Estimated by a model fitted to DFT

| Formula | Functional | Remark | Ideal work of separation [J m-2] |
|---|---|---|---|
| Pnma PtSi(011) on F-43m TiCoSb(110) | ML-estimated r2SCAN+rVV10 | this method failed a lab check: work of separation | 2.56 |
| TiSi2(010) (Cmcm) deposited on cubic ScN(100) | ML-estimated r2SCAN+rVV10 | this method failed a lab check: work of separation | 1.84 |